Predictions of a model fitted to DFT for possibly hypothetical materials (not simulated directly).

| compound | functional | remark | dielectric constant κ (static) |
|---|---|---|---|
| a-SiBaAlOx (Si:Ba:Al = 74:17:9) | ML-DFT-r2SCAN | a learned potential made the glass | 6.24 |
| a-Si-Y-O-N (cation ratio Si:Y = 69:31, N/(N+O) = 0.07) | ML-DFT-r2SCAN | a learned potential made the glass | 8.3 |
| a-TeMgTiTaOx (Te:Mg:Ti:Ta = 78:14:4:4) | ML-DFT-r2SCAN | a learned potential made the glass | 20.4 |
| a-Zr-O-N (N/(N+O) = 0.77) | ML-DFT-r2SCAN | a learned potential made the glass | 30.5 |
| a-InSnGeGaOx (In:Sn:Ge:Ga = 32:30:29:9) | ML-DFT-r2SCAN | a learned potential made the glass | 13.1 |
| a-Si-Nb-B-O-N (cation ratio Si:Nb:B = 62:28:10, N/(N+O) = 0.5) | ML-DFT-r2SCAN | a learned potential made the glass | 10.3 |
| a-HfSrOx (Hf:Sr = 95:5) | ML-DFT-r2SCAN | a learned potential made the glass | 18.7 |
| amorphous silicon tellurium oxide (Si0.81Te0.19O2) | ML-DFT-r2SCAN | a learned potential made the glass | 5.36 |